Estimated by a model fitted to DFT

Mo on Hf's site next to Si on Hf's site in HfO2 (Pca21) was studied in surrogate HSE06 (remark: shallow levels aren't counted), where its thermodynamic charge transition level (+2/+1) from the valence band equals 3.01 eV.
The nearest-neighbour pair of a single Al atom replacing La and substitutional Zn on the La site in hexagonal La2O3 was studied in ML-HSE06 (remark: shallow levels aren't counted), where its transition level above valence band (+1/0) equals 0.9 eV.
Within ML-HSE06, the N_C-Ru_Si pair in 4H-SiC (remark: shallow levels aren't counted) is found to have a location of ε(+1/0) above the valence band edge of 1.51 eV.
Within surrogate HSE06, the Mg_In-Si_P pair in zinc-blende InP (F-43m) (remark: shallow levels aren't counted) is found to have a location of ε(-1/-2) above the valence band edge of 0.5 eV.
A single N atom replacing As in the first coordination shell of C substituting for Ga in zinc-blende GaAs was studied in surrogate HSE06 (remark: shallow levels aren't counted), where its ε(+1/0) − E_V equals 0.81 eV.
The nearest-neighbour pair of Ga substituting for Mg and Br substituting for O in rock-salt MgO was studied in ML-estimated HSE06 (remark: shallow levels aren't counted), where its thermodynamic 0/-2 level above the valence band equals 6.51 eV.
Interstitial Ni with one Na atom in an interstitial position as its nearest neighbour in θ-Al2O3 (C2/m) was studied in estimated HSE06 (remark: shallow levels aren't counted), where its E(+2/+1) − E_VBM equals 3.07 eV.
The Lu-on-Zr substitution in the first coordination shell of N on the O sublattice in monoclinic ZrO2 was studied in estimated HSE06 (remark: shallow levels aren't counted), where its transition level for +6/+4 relative to the VBM equals 0.34 eV.
Within surrogate HSE06, the first-neighbour pair formed by a single Co interstitial and one Na atom in an interstitial position in litharge-type SnO (remark: shallow levels aren't counted) is found to have a +3/+2 level, VBM-referenced of 0.11 eV.
The O_i defect and F at an interstitial site on neighbouring sites in zinc-blende SiGe (F-43m) (an ordered alloy) was studied in surrogate HSE06 (remark: shallow levels aren't counted), where its thermodynamic +1/-1 level above the valence band equals 0.39 eV.
Within ML-predicted HSE06, the As_O substitutional defect with the Ge_Zr substitutional defect as its nearest neighbour in ZrSiO4 (I41/amd) (remark: shallow levels aren't counted) is found to have a thermodynamic charge transition level (-1/-3) from the valence band of 5.3 eV.
Within ML-HSE06, a nearest-neighbor pair of a C interstitial and Sn at a Ga site in wurtzite GaN (P63mc) (remark: shallow levels aren't counted) is found to have a location of ε(+3/+2) above the valence band edge of 0.64 eV.
Within ML-estimated HSE06, manganese replacing a zirconium atom next to tungsten on the zirconium site in Hf0.5Zr0.5O2 in hafnia's polar orthorhombic form, with Hf and Zr in alternate (001) planes (remark: shallow levels aren't counted) is found to have a transition level for 0/-1 relative to the VBM of 3.51 eV.
Within estimated HSE06, the Na_In-Re_Ga complex in crystalline InGaZnO4, with Ga and Zn ordered in rows (remark: shallow levels aren't counted) is found to have a thermodynamic 0/-1 level above the valence band of 2.86 eV.
Within ML-estimated HSE06, the nearest-neighbour pair of Li at a site normally held by Cu and one C atom in place of a host O atom in cuprite Cu2O (remark: shallow levels aren't counted) is found to have a position of the -1/-2 level above the VBM of 2 eV.
Within ML-HSE06, Bi on C's site next to interstitial K in cubic diamond (C) (remark: shallow levels aren't counted) is found to have an energy of the +1/0 transition above the valence band top of 2.6 eV.
Interstitial Na next to interstitial Ni in zinc-blende CdTe (F-43m) was studied in estimated HSE06 (remark: shallow levels aren't counted), where its ε(+3/+2) above the valence band maximum equals 0.1 eV.
Within estimated HSE06, an extra, interstitial Cr atom paired with an extra, interstitial Li atom in wurtzite ZnO (remark: shallow levels aren't counted) is found to have a ε(+4/+3) − E_V of 0.16 eV.
The P_Si-H_i complex in diamond cubic Si (Fd-3m) was studied in ML-estimated HSE06 (remark: shallow levels aren't counted), where its ε(+2/0) referenced to the valence band edge equals 0.08 eV.
A Na interstitial beside a Nb_B substitution in bulk hexagonal BN was studied in ML-predicted HSE06 (remark: shallow levels aren't counted), where its +2/+1 thermodynamic level (from VBM) equals 1.63 eV.
A complex of scandium replacing an aluminum atom and a carbon interstitial in w-AlN was studied in ML-estimated HSE06 (remark: shallow levels aren't counted), where its +2/+1 ionization level above the VBM equals 1.6 eV.
Within estimated HSE06, substitutional P on the Sr site and La substituting for Sr on neighbouring sites in tetragonal SrTiO3 (remark: shallow levels aren't counted) is found to have a ε(+4/+2) referenced to the valence band edge of 1.89 eV.
The Cl-on-O substitution adjacent to Ta on the Ti sublattice in anatase TiO2 was studied in ML-HSE06 (remark: shallow levels aren't counted), where its +8/+4 charge-state transition energy above the VBM equals 0.69 eV.
In substituting for Ga and Nb on the Ga sublattice side by side in zinc-blende GaP was studied in ML-predicted HSE06 (remark: shallow levels aren't counted), where its E(0/-1) − E_VBM equals 2.12 eV.